Values estimated by a neural network for materials that may not exist (not simulated directly)

compound & space group & functional & Curie Weiss temperature [K] \\
\hline
Sc5Mo2C7 & C2 & ML-r2SCAN meta-GGA & 30 \\